amorphous Ga35Sb16Se31S18 / ML-r²SCAN+D3 (remark: a learned potential made the glass) / form. energy: -0.47 eV/atom